# Values estimated by a neural network for real and hypothetical materials (not simulated directly)

With ML-r2SCAN and HSE06, we obtain for CsGdS2O8 (space group P2/c) a frequency of the highest polar LO mode of 1301 cm⁻¹. Calculations on Yb2Ge2O7 (space group Fd-3m) with ML-r2SCAN and HSE06 yield a frequency of the highest polar LO mode of 739 cm⁻¹.